ML estimates (not first-principles results):

Compound, Symmetry, Case, Theory, Result
ScZnSi, P63/mmc, (10-10) surface, ML-r2SCAN, work function 3.53 eV
PdMo6Te6, C2, -, ML-r2SCAN+rVV10, plasma frequency 1.10 eV